Learned estimates of DFT results for materials that may not exist (not simulated directly)

an ML model of a dielectric-dependent hybrid with spin–orbit coupling run on KₓAg₁₋ₓNbO₃ (x = 0.5)–LaScO₃ heterointerface, pseudomorphic on K₀.₅Ag₀.₅NbO₃(001) (remark: this method failed a lab check) finished: hole barrier from the first layer into the second = 0.3 eV
an ML model of a dielectric-dependent hybrid with spin–orbit coupling run on β-(InₓGa₁₋ₓ)₂O₃ (x = 0.125)–β-Al₀.₂₅In₀.₂₅Ga₁.₅O₃ heterointerface, pseudomorphic on β-Al₀.₂₅Ga₁.₇₅O₃(001) (remark: this method failed a lab check) finished: hole barrier from the first layer into the second = 0.0 eV
an ML model of a dielectric-dependent hybrid with spin–orbit coupling run on BaₓSr₁₋ₓTiO₃ (x = 0.5)–NaSbO₃ heterointerface, pseudomorphic on Ba₀.₅Ca₀.₅TiO₃(001) (remark: this method failed a lab check) finished: hole barrier from the first layer into the second = 1.1 eV
an ML model of a dielectric-dependent hybrid with spin–orbit coupling run on PbZr0.75Ti0.25O3/LaScO3 on LaInO3(001) (remark: this method failed a lab check) finished: hole barrier from the first layer into the second = 0.8 eV